ML-r²SCAN gives Ca3Os (P4/mmm) an estimated band gap with spin-orbit coupling of 0.00 eV. ML-r²SCAN gives monoclinic PtRhY2 (P21/m, No. 11) a reflectance (633 nm) of 56.6 %. ML-r²SCAN+rVV10 shifted to the HSE06 gap gives triclinic ZnSb2H4F16 (P-1, No. 2) a refractive index at long wavelengths of 1.431. ML-r²SCAN+rVV10 gives rhombohedral Bi2Pt2Au (R-3m, No. 166) a Young's modulus of 66 GPa. ML-r²SCAN predicts that orthorhombic CoNbB3 (Cmcm, No. 63) has a Poisson ratio of 0.219. ML-r²SCAN gives Sr2N2In (P4/mbm) an interband ε2 (5 eV) of 4.39. ML-r²SCAN predicts that hexagonal AuPd13AgCa6 (P-62m, No. 189) has a wavelength (dip in reflectance) of 504 nm. ML-r²SCAN predicts that monoclinic Ti2CaSr3O8 (C2/c, No. 15) (at 300 kelvin) has a lattice thermal conductivity of 1.44 W/(m K).